Learned estimates of DFT results for known or invented materials (not calculations):

At the ML-DFT-r2SCAN level, Zr₄C₃As (No. 194) shows a G of 131 GPa. According to ML-DFT-r2SCAN, Ta₄Nb₃Pd (No. 123) has a G of 54 GPa. At the ML-r2SCAN+rVV10 level, Ra2P2S6 (P21/c) shows a G of 14.3 GPa. According to ML-DFT-r2SCAN, TiAu₄Al (No. 12) has a G of 45.5 GPa.